A fitted model's guesses for real and hypothetical materials

With ML-r²SCAN, we obtain for the (11-2) surface of Ge3Ir2RhS6 in P1 (from the bulk band edges) an E_vac − E_VBM of 5.29 eV.
Calculations on the (111) surface of MgPdPt2O6 in Cmmm (from the bulk band edges) with ML-HSE06 yield an E_vac − E_VBM of 6.44 eV.